Machine-learning estimates for known or invented materials (not simulated directly):

1. Sr3PbO4 (space group R3m): ML-r2SCAN meta-GGA electronic permittivity by r2SCAN 4.47
2. LiSiBO4 (space group I-4): ML-HSE06 hybrid DFT electronic permittivity 2.55
3. CrBiGeO<sub>6</sub> (space group P4<sub>2</sub>nm, No. 102): ML-HSE06 hybrid DFT electronic permittivity 5.15
4. NaMn<sub>4</sub>AgF<sub>18</sub> (space group C2, No. 5): ML-HSE06 hybrid DFT electronic permittivity 2.76